Wherever a method is named below, the value is a machine-learned estimate of what it would give, not a calculation or measurement. Some random noise has been added.

For the first-neighbour pair formed by the P-on-O substitution and Nb at a site normally held by Zn in wurtzite ZnO, the binding energy (energy released when two neutral defects form a neutral pair) expected from ML-estimated HSE06 is 2.46 eV.
The ML-estimated r2SCAN result for the segregation energy (dopant energy at the best interface site minus that inside the semiconductor) of a single C atom replacing Si in the interfacial region of Zn (hcp)/Si(111) (remark: an idealized interface) is about -0.3 eV.
If ML-estimated r2SCAN is used for the Mg_Si substitutional defect placed at the RuO2 (rutile type)-on-Si(110) interface (remark: an idealized interface), the resulting segregation energy (final minus initial energy as the dopant leaves the semiconductor interior for the best interface site) is -2.5 eV.
The short answer is that the ML-estimated r2SCAN+rVV10 relaxed film-substrate work of separation for the TiN(001)/TiO2-ended SrTiO3(001) (cubic perovskite structure) junction incorporating 2.6 atoms of N per square nanometre (remark: this method failed a lab check: a work of adhesion's change between two substrates) is about 1.4 J/m2.
